formula; symmetry; case; functional; volumetric heat capacity at constant volume [MJ/(m³ K)]
Mn2O4P; Imma, No. 74; T = 300 K; ML-r2SCAN+U; 2.5
Al3In3Mg4Nd2O16; Cc, No. 9; T = 300 K; ML-r2SCAN; 2.7
BMoO9Sm3; P6_3, No. 173; T = 300 K; ML-r2SCAN; 2.4
Rb2CuVO4; F-43m; at 300 K; ML-r2SCAN; 1.8
O6ScVZn2; R3, No. 146; T = 300 K; ML-r2SCAN; 3.1
CaAl2O4; C2/m; at 300 K; ML-r2SCAN; 2.4
lithium hydrogen difluoride; Pnnm, No. 58; T = 300 K; ML-r2SCAN; 3.0
Rb3SbTe4; Pnma, No. 62; T = 300 K; ML-r2SCAN+rVV10; 1.0
ordered BaTe0.2S0.8; R3m, No. 160; T = 300 K; ML-r2SCAN+rVV10; 1.1
Ga2LaO14SbZr4; Imma, No. 74; T = 300 K; ML-r2SCAN; 2.6
CsS4SiY; P2_12_12_1, No. 19; T = 300 K; ML-r2SCAN+rVV10; 1.4
potassium closo-dodecaborate; Fm-3, No. 202; T = 300 K; ML-r2SCAN; 1.4
Fe2CoGe3S16; P2; at 300 K; ML-r2SCAN; 1.7
CuInO3Pt; P2_1/m, No. 11; T = 300 K; ML-r2SCAN+rVV10; 2.6
O5Pb3Se; Cmc2_1, No. 36; T = 300 K; ML-r2SCAN; 2.0
GdIn2O8Sb; Cmmm, No. 65; T = 300 K; ML-r2SCAN; 2.5